Output of a DFT surrogate for possibly hypothetical materials (not calculations):

When vacancy-mediated titanium self-diffusion in TiPt2Cu (P4/mmm, tetragonal) (path: the easiest) is calculated with ML-r2SCAN on a learned potential's paths, the migration barrier is 1.73 eV.
We ran ML-r2SCAN with HSE06 band edges on interstitial vanadium in CuV3O8 (P21/c, monoclinic) (remark: further charges may be stable) and found that its transition level above valence band (0/-1) is 1.38 eV.
When Fe14CoTa (I-4m2, tetragonal) is calculated with ML-r²SCAN, the energy of formation is -0.01 eV/atom.
When Ti7Al6 (I4/mmm, tetragonal) is calculated with ML-r²SCAN, the energy of formation is -0.38 eV/atom.
We ran ML-r2SCAN+rVV10 on a film of TiAl(101) on ZnTiO3(10−14) (remark: this method failed a lab check) and found that its work of separation is 2.11 J/m².
When NaCaLaF6 (P3, trigonal) is calculated with ML-r²SCAN (remark: without LO-TO splitting), the top optical phonon is 422 cm-1.
When rhombohedral CdCl2(0001)/monoclinic As2Te3(201) is calculated with ML-r2SCAN+rVV10 with HSE06 band edges, the valence offset (film less substrate) is -3.83 eV.
When a-Zn0.6Ti0.4O1.02P0.25/1L-WS2 is calculated with ML-r2SCAN with hybrid band edges (remark: a learned potential made the glass; this method failed a lab check), the electron barrier is 1.23 eV.